Rough figures, taken from calculations and perturbed at random

ferroelectric orthorhombic HfO2, Si replacing a Hf atom paired with Ti in place of one Hf atom by approximate HSE06 => energy of the 0/-1 transition below the conduction band bottom 2.89 eV
4H-SiC (P63mc), B_C-Mg_Si pair by approximate HSE06 (remark: B_C–Mg_Si(+3) can rearrange into a lower defect; B_C–Mg_Si can rearrange into a lower defect) => E_C − ε(+3/-1) 2.07 eV
alpha-quartz SiO2 (P3221), substitutional P on the Si sublattice beside N on the O site by approximate HSE06 (remark: the host may rearrange around N_O–P_Si(-2)) => distance of the 0/-2 level below the conduction band 0.27 eV
wurtzite BeO, nearest-neighbour pair of a vacancy left by a missing O atom and a vacant Be site by approximate HSE06 (remark: v_Be–v_O(-4) is lower with its parts further apart; v_Be–v_O(-4) may not be converged) => depth of the -2/-4 level below the CBM 0.46 eV